A fitted model's guesses for known or invented materials

BaMnCoAs2 [I-4m2, No. 119]
functional: ML-r2SCAN
elastic constant C66: 38.3 GPa

ZrCoRu6Pt4Au2 [Cmc21, No. 36]
functional: ML-r2SCAN
magnitude of the spin polarisation P at the Fermi energy: 0.1 %

Pt2Ag4Ga3 [P-1, No. 2]
functional: ML-r2SCAN
400–700 nm absorption cross section per volume of a sphere in water in the small-particle limit: 19.6 μm²/μm³

HfW15Fe48 [Fmm2, No. 42]
functional: ML-r2SCAN
D(EF): 0.596 per eV per atom

Y4ZnB3 [P63/mmc, No. 194]
functional: ML-r2SCAN
reflectivity at 650 nm: 47.9 %

Pb5Th3Ti2O15 [Cm, No. 8]
functional: ML-r2SCAN
reflectance in the transparent region below the gap: 0.161

Ag6Ga7 [R-3m, No. 166]
functional: ML-r2SCAN
modulus of elasticity in tension: 58 GPa

Sr2YPd4Sb3 [P-4m2, No. 115]
functional: ML-r2SCAN
interband ε2 at 0.5 eV: 47

C9H13CuIN9S3 [P-1, No. 2]
functional: ML-r²SCAN+rVV10 shifted to the HSE06 gap
ideal PCE at 0.5 μm absorber thickness (direct transitions only): 3.2 %

Ba18V6Cr7Ga6Pt3 [Pmm2, No. 25]
functional: ML-r2SCAN
ρλ along the worst axis: 222 ×10⁻¹⁶ Ω m²

ZnGa2Se2Te2 [C2, No. 5]
functional: ML-r2SCAN
infrared intensity IIR of the strongest IR-active phonon: 267 km/mol

SmGa3O6 [Pna21, No. 33]
functional: ML-r2SCAN
remark: 4f moments left out
magnetic moment: 0.000 μ_B/atom